Machine-learning estimates for real and hypothetical materials

We ran ML-r2SCAN meta-GGA on La3ThNi9Ge6Ru3 [P23, no. 195] and found that its states at Fermi level is 0.578 per eV per atom.
When LuGe3 [I4/mmm, no. 139] is calculated with ML-r2SCAN meta-GGA, the states at Fermi level is 0.374 per eV per atom.
We ran ML-r2SCAN meta-GGA on Ba5La16Ga2Au6 [R-3m, no. 166] and found that its states at Fermi level is 1.00 per eV per atom.
We ran ML-r2SCAN meta-GGA on Sr6La5Ga3Fe15Pt20 [I4mm] and found that its states at Fermi level is 0.534 per eV per atom.